Q: What does ML-r²SCAN+rVV10 with HSE06 band edges give for Ru(112̄0)/PdSe₂ monolayer (remark: this method failed a lab check)?
A: The electron barrier is 1.23 eV.

Q: What does ML-r²SCAN+rVV10 with HSE06 band edges give for Ga(010)/Bi₂Se₃ monolayer (remark: this method failed a lab check)?
A: The electron barrier is -0.79 eV.

Task: estimate the ML-r²SCAN+rVV10 with HSE06 band edges result for monolayer SnS on Fe(100) (remark: this method failed a lab check).
Answer: electron barrier 0.76 eV

Task: estimate the ML-r²SCAN+rVV10 with HSE06 band edges result for VSe₂/α-In₂Se₃ monolayer (octahedral In down) (remark: this method failed a lab check).
Answer: electron barrier -0.03 eV

Task: estimate the ML-r²SCAN+rVV10 with HSE06 band edges result for Pt₃Sn(111)/GeS monolayer (remark: this method failed a lab check).
Answer: electron barrier 1.18 eV

Task: estimate the ML-r²SCAN+rVV10 with HSE06 band edges result for monolayer PtSe2 on Td-WTe2 (remark: this method failed a lab check).
Answer: electron barrier 0.74 eV

Q: What does ML-r²SCAN+rVV10 with HSE06 band edges give for Sb(011̄2)/WSe₂ monolayer (remark: this method failed a lab check)?
A: The electron barrier is 0.75 eV.

Q: What does ML-r²SCAN+rVV10 with HSE06 band edges give for Cu(111)/WSi₂N₄ monolayer (remark: this method failed a lab check)?
A: The electron barrier is 1.23 eV.

Q: What does ML-r²SCAN+rVV10 with HSE06 band edges give for Ti₂CCl₂/SnO monolayer (remark: this method failed a lab check)?
A: The electron barrier is 2.63 eV.

Task: estimate the ML-r²SCAN+rVV10 with HSE06 band edges result for Cu(111)/PbI₂ monolayer (remark: this method failed a lab check).
Answer: electron barrier -0.14 eV

Task: estimate the ML-r²SCAN+rVV10 with HSE06 band edges result for Ag(100)/MoSe₂ monolayer (remark: this method failed a lab check).
Answer: electron barrier 0.53 eV

Q: What does ML-r²SCAN+rVV10 with HSE06 band edges give for CoSi₂(110)/SnO monolayer (remark: this method failed a lab check)?
A: The electron barrier is 1.59 eV.

Task: estimate the ML-r²SCAN+rVV10 with HSE06 band edges result for CoSi₂(111)/MoSSe monolayer (Se side down) (remark: this method failed a lab check).
Answer: electron barrier 1.41 eV

Task: estimate the ML-r²SCAN+rVV10 with HSE06 band edges result for Os(101̄0)/InSe monolayer (remark: this method failed a lab check).
Answer: electron barrier 1.02 eV

Q: What does ML-r²SCAN+rVV10 with HSE06 band edges give for monolayer α-In2Se3 (octahedral In down) on Co(0001) (remark: this method failed a lab check)?
A: The electron barrier is -0.31 eV.

Task: estimate the ML-r²SCAN+rVV10 with HSE06 band edges result for PtTe/PtSe₂ monolayer (remark: this method failed a lab check).
Answer: electron barrier 0.84 eV

Q: What does ML-r²SCAN+rVV10 with HSE06 band edges give for Cu(110)/MoSi₂N₄ monolayer (remark: this method failed a lab check)?
A: The electron barrier is 0.00 eV.

Q: What does ML-r²SCAN+rVV10 with HSE06 band edges give for monolayer WSSe (S side down) on ZrC(100) (remark: this method failed a lab check)?
A: The electron barrier is 0.20 eV.

Q: What does ML-r²SCAN+rVV10 with HSE06 band edges give for monolayer BiOI on graphite (remark: this method failed a lab check)?
A: The electron barrier is -0.15 eV.

Q: What does ML-r²SCAN+rVV10 with HSE06 band edges give for Cu₃Au(111)/SnO monolayer (remark: this method failed a lab check)?
A: The electron barrier is 1.48 eV.

Task: estimate the ML-r²SCAN+rVV10 with HSE06 band edges result for graphite/TiS₃ monolayer (remark: this method failed a lab check).
Answer: electron barrier 0.30 eV

Q: What does ML-r²SCAN+rVV10 with HSE06 band edges give for ZrN(100)/SnSe monolayer (remark: this method failed a lab check)?
A: The electron barrier is 0.18 eV.

Task: estimate the ML-r²SCAN+rVV10 with HSE06 band edges result for monolayer Bi2Se3 on ZrC(100) (remark: this method failed a lab check).
Answer: electron barrier -0.85 eV

Task: estimate the ML-r²SCAN+rVV10 with HSE06 band edges result for HfN(100)/PtTe₂ monolayer (remark: this method failed a lab check).
Answer: electron barrier 0.69 eV